Properties predicted by machine learning for materials that may not exist (not calculations)

Tl$_{2}$PCl$_{5}$ in C2; ML-r2SCAN + spin-orbit coupling; r2SCAN-calculated gap including spin-orbit effects: 2.7 eV
intermetallic ZrVCu$_{4}$ in P3m1; ML-r²SCAN; estimated E$_{g}$ (with SOC): 0.0 eV
KDyS2 in R-3m; ML-r2SCAN+rVV10 (remark: 4f moments left out); total magnetic moment per atom: 0.00 μB/atom
ZnBON in Pmc21; ML-r²SCAN; largest piezoelectric shear constant d: 6 pC/N
zirconium titanium arsenide (ZrTiAs) in I4/mmm, (101) slab; ML-r²SCAN; direction-averaged surface stress (tensile positive): 1.7 N/m
BaGa4ZnAl2 in R-3m; ML-r²SCAN; bulk modulus of elasticity: 55 GPa
Al$_{7}$Zn$_{3}$Ni$_{5}$WAu$_{2}$ in C2/c; ML-r²SCAN; elastic tensor component C$_{13}$: 103 GPa
rubidium plutonium fluoride (RbPu$_{2}$F$_{7}$) in Cmmm; ML-r²SCAN; V/N: 20 A^3/atom
TlAc(SO4)2 in C2/m; ML-r²SCAN; formation energy E$_{f}$ calculated with spin–orbit coupling (SOC): -2.1 eV atom⁻¹
cubic SrS(100)/tetragonal ZnP$_{2}$(001) heterointerface, lattice match 2; ML-r2SCAN+rVV10 with HSE06 band edges; ΔE$_{c}$ (SrS relative to ZnP$_{2}$): 0.3 eV
non-crystalline Ge$_{0.58}$Sb$_{0.42}$; ML-r2SCAN+rVV10 (remark: a learned potential made the glass); mean number of nearest neighbours: 4
Ba$_{2}$Cd(ScO$_{3}$)$_{2}$ in C2/m, 300 K; ML-r²SCAN; lattice thermal conductivity including grain-boundary scattering (100 nm grains): 2.7 W/m·K
BaYPO$_{5}$ in P3$_{2}$21; ML-r2SCAN shifted to the HSE06 gap; refractive index at a wavelength of 589 nm: 1.7
In1 Na3 O5 Zr1 in P63/m; ML-r2SCAN+rVV10; estimated direct gap E$_{g}$^dir: 3.3 eV
P-3m1 Ta2C(10-10) on R-3c InF3(0001); ML-r2SCAN+rVV10; shortest film–substrate distance: 2.0 Å
Ca3GaRhO6 in R-3c; ML-r²SCAN; r2SCAN band gap without spin-orbit coupling: 2.7 eV
erbium rhodium oxide (ErRhO$_{4}$) in I4$_{1}$22; ML-r2SCAN+U and HSE06; ΣI_IR: 5889 km/mol
Sr$_{5}$Ge$_{2}$P$_{6}$ in Pbam, 300 K; ML-r²SCAN; median group velocity of heat-carrying phonons: 2.5 km/s
magnesium beryllium oxide (Mg$_{2}$Be$_{6}$O$_{9}$) in C2; ML-r²SCAN; transverse sound velocity: 5.8 km/s
intermetallic NiAuZn$_{3}$ in Cmcm; ML-r²SCAN; ε$_{2}$ at 1.5 eV excluding the intraband (Drude) term: 15
Ti5Si3B in R-3m; ML-r²SCAN; ε$_{2}$ at 1 eV excluding the intraband (Drude) term: 24
intermetallic LaZn$_{2}$RhGa in P3c1; ML-r²SCAN; elastic tensor component C$_{12}$: 77 GPa
CuAsSe in Pca2$_{1}$; ML-r2SCAN+rVV10 shifted to the HSE06 gap; n (E ∥ c, λ = 589 nm): 4.8
PrIr2Si2 in I4/mmm; ML-r²SCAN; ε$_{2}$ at 1 eV excluding the intraband (Drude) term: 23